junction between Sr0.5Pb0.5SnO3 and SrSnO3 on GdScO3(001); an ML model of a dielectric-dependent hybrid with spin–orbit coupling (remark: this method failed a lab check); conduction band offset E_c(SrSnO3) − E_c(Sr0.5Pb0.5SnO3) -0.10 eV
SnTc2O8 (space group C2/m); ML-r²SCAN+U+rVV10; bulk modulus B_0 23.4 GPa
junction between KTa0.5Nb0.5O3 and AgNbO3 on Sr0.5Ca0.5ZrO3(001); an ML model of a dielectric-dependent hybrid with spin–orbit coupling (remark: this method failed a lab check); valence band offset E_v(KTa0.5Nb0.5O3) − E_v(AgNbO3) -0.61 eV
Ni2H (space group C222); ML-DFT (PBEsol); formation enthalpy -0.02 eV per atom
Ag3Mo3O9(PO4) (space group P-1), (001) face; ML-r2SCAN meta-GGA; ionisation energy 6.66 eV
(121) Cs2AgPb surface (space group P42/m); ML-r2SCAN meta-GGA; ionisation energy 2.04 eV
(10-2) ordered CsTe0.5S0.5 surface (space group P21/c); an ML model of the study of adsorption in HSE06+D4 (starting from r²SCAN's structures); energy of adsorption of hydrogen from D4-corrected HSE06 0.49 eV
Li3Lu5Ag2O10 (space group R-3m); ML-HSE06 hybrid DFT; predicted band gap 4.17 eV
BaSrGa2Re2O10 (space group Imma); ML-HSE06 hybrid DFT; predicted band gap 0.39 eV
(001) Ca2RhGa4Ge2 surface (space group I4/mmm); ML-r2SCAN meta-GGA; surface energy σ 0.58 J m-2
Cs2Sb4S7 (space group P21/c); ML-r²SCAN+rVV10; bulk modulus B_0 20.9 GPa
Ba6Ca2MnGeMo2O18 (space group I4/mmm); ML-r²SCAN+U; predicted band gap 1.54 eV
junction between AlSb and In0.5Al0.5As0.875Sb0.125 on InP(001); ML-HSE06 with spin–orbit coupling (remark: this method failed a lab check); conduction band offset E_c(In0.5Al0.5As0.875Sb0.125) − E_c(AlSb) -0.40 eV
crystalline AlW deposited on a-Al2O3; ML-r2SCAN meta-GGA (remark: a learned potential made the glass; this method failed a lab check); effective work function 3.88 eV
Nb(110) on CdF2(111) (fluorite structure); ML-r²SCAN+rVV10 with HSE06 band edges; E_c − E_F at the interface 0.17 eV
InP channel with an a-Ta0.6La0.4O2.1 dielectric; ML-r²SCAN with hybrid band edges (remark: a learned potential made the glass; this method failed a lab check); electron barrier height 2.34 eV